| formula | method | interface energy [J/m^2] |
|---|---|---|
| Hf3Ge2/BP (001) stack | ML-r2SCAN | 1.13 |
| Ti3Sb/CdZnTe2 (001) stack | ML-r2SCAN | 0.25 |